# Values estimated by a neural network for materials that may not exist

monoclinic Ca$_6$Sc$_2$BeIn$_2$O$_{13}$ in #4 by ML-r²SCAN (remark: without LO-TO splitting) -> highest optical phonon frequency at Γ 748 1/cm
tetragonal Mg$_2$Cd$_3$S$_5$ in #119 by ML-r2SCAN+rVV10 (remark: without LO-TO splitting) -> highest optical phonon frequency at Γ 366 1/cm